Estimates, from a fitted model

# ML-estimated work function [electronvolts]; ML-estimated heat of formation [eV per atom]
Si0.9Zn0.1 is 4.66 0.00
Mg3ZnHg3Bi2Te10 is 5.19 -0.47
Ce0.5Pr0.5B5.87 is 2.46 -0.54
V0.7Nb0.3Se2 is 5.25 -0.82
PbBi0.9Sb1.1Te4 is 5.07 -0.21
calcium dodecaboride (space group Fm-3m) is 3.62 -0.26
GePt2 is 5.10 -0.39
CoLa2 is 2.63 -0.10